Machine-learning estimates, not calculations

Formula, Symmetry, System, Functional, Migration barrier [eV]
Sc2O3, Ia-3, "Na migration by the vacancy mechanism, bixbyite, on Sc's site, paired with a vacancy of Sc, charge -5", surrogate r2SCAN, 2.34
fcc Au, Fm-3m, vacancy-assisted diffusion of substitutional Pt on Au sites, ML-estimated r2SCAN, 1.18
β-Si3N4, P6_3/m, "interstitial Sb (Sb_i) diffusion, q = +1", ML-estimated r2SCAN, 0.09
ZnO, P63mc, "Nb migration by the interstitial mechanism, wurtzite, charge +2", ML-predicted r2SCAN, 0.94
wurtzite AlN, P6_3mc, "interstitial Mo (Mo_i) diffusion, q = +4", ML-estimated r2SCAN, 2.13
tetragonal SnO, P4/nmm, "vacancy-assisted diffusion of substitutional Te on O sites, q = 0", ML-estimated r2SCAN, 2.76
rhombohedral TaLiO3, R3c, "interstitial Si (Si_i) diffusion, q = 0", ML-predicted HSE06, 0.98
zircon-type HfSiO4, I4_1/amd, "interstitial Ag (Ag_i) diffusion, q = +2", ML-estimated r2SCAN, 0.29
zircon-type ZrSiO4, I4_1/amd, "vacancy-assisted diffusion of substitutional Cl on O sites, q = +3", surrogate HSE06, 2.69
zinc blende ZnTe, F-43m, "interstitial C (C_i) diffusion, q = 0", estimated r2SCAN, 0.64
MoS2, P63/mmc, "Cl migration by the interstitial mechanism, bulk 2H, charge +1", estimated r2SCAN, 0.58
tetragonal ZrO2, P4_2/nmc, "vacancy-assisted diffusion of substitutional Ag on Zr sites, q = -6", ML-predicted r2SCAN, 2.72
GaAs, F-43m, "Nb migration by the interstitial mechanism, zinc-blende, charge +2", ML-HSE06, 1.94
zinc blende InP, F-43m, "interstitial Te (Te_i) diffusion, q = +2", estimated r2SCAN, 1.28
rock salt MgO, Fm-3m, "vacancy-assisted diffusion of substitutional Br on O sites, q = +1", ML-r2SCAN, 4.54
3C-SiC, F-43m, "interstitial W (W_i) diffusion, q = 0", ML-predicted HSE06, 2.23